Estimates, from a fitted model

Columns: ML-estimated Young's modulus [GPa]; ML-estimated bulk modulus [GPa]
cubic PrBi$_{12}$Ru$_{4}$ (Im$\bar{3}$) 82 79
GeFe$_{2}$ 140 155
BaNiBi 49.3 44.4
V$_{2.51}$Mo$_{0.49}$Si 293 199
Ba$_{3}$Sr$_{2}$As$_{2}$O$_{2}$ 66 47.2
Ti$_{0.9}$Tl$_{0.1}$ 128 106
La$_{6}$Nd$_{2}$Al$_{3}$C$_{3}$N$_{14}$ 151 116
CuSb$_{2}$ 85 71
Li$_{2}$SiTeO$_{6}$ 162 100
Ta$_{0.33}$Al$_{0.22}$Fe$_{0.4275}$Pt$_{0.0225}$ 282 206
LiNd$_{2}$CdInGe$_{3}$ 95 68
H$_{5}$C$_{5}$Ni$_{3}$Br$_{2}$ 32.5 21.9
SbN 102 51
TiCoAs 242 170
Sc$_{6}$GaSiC$_{4}$ 202 123
EuAl$_{9}$Ge$_{2}$ 95 71
Ta$_{0.2}$Ru$_{0.8}$C$_{0.98}$ 364 310
CaHfIrN2 239 178
Er$_{0.667}$Yb$_{0.667}$Dy$_{0.1334}$Lu$_{0.5336}$Si$_{2}$O$_{7}$ 191 152
ScAl$_{6}$CrC$_{6}$ 271 168
CePt$_{12}$ 174 238
Y$_{3}$Ta$_{2}$C$_{6}$ 250 170
Ba$_{0.42}$Ni$_{4}$Sb$_{5.1}$Sn$_{6.9}$ 112 84
Sm2Ge2O7 154 139